ML-r2SCAN gives Nb5Ba3O14N [Pc] a high-frequency dielectric constant of 5.3.

ML-r2SCAN predicts that ScBe2KF8 [C2/m] has a clamped-ion permittivity ε∞ computed with the r2SCAN functional of 1.9.